These calculated values have been blurred a little, so none is exact.

According to approximate hybrid DFT (HSE06), the E_m (3D) for diffusion of interstitial H in corundum Al₂O₃ (#167, singly negative) equals 1.00 eV.
For 1L-ZrNBr/1L-BiITe, the conduction-band offset (ZrNBr minus BiITe) at the approximate r²SCAN+rVV10 with HSE06 band edges level of theory is about 0.05 eV.
This section concerns C substituting for Ge in plane 3 (site 3, 2 Ge and 2 Si neighbors) at the a-Ti₀.₆₂(Si,Ge)0.38/Si₀.₅Ge₀.₅ interface, sample 1, whose electron barrier height shift in approximate HSE06 + SOC is about -0.06 eV.
For the impurity energy difference (In₀.₅Ga₀.₅As bulk minus InP bulk) of Mg_Ga or Mg_In at the In₀.₅Ga₀.₅As/InP(001) interface (1.43×10¹⁴ per cm²), approximate hybrid DFT (HSE06) yields about -0.2 eV.
With approximate DFT (r2SCAN), the binding energy of the complex (positive if bound) for (F_O-V_O)′ formed from F_O′ + V_O× for an O vacancy complexed with a F-for-O substitution in alpha-Al₂O₃ (#167) is 1.03 eV.
The approximate r²SCAN+rVV10 with HSE06 band edges value of the conduction-band offset (PtTeS minus Bi₂Te₂Se) for 1L-PtTeS/1L-Bi₂Te₂Se is -0.03 eV.
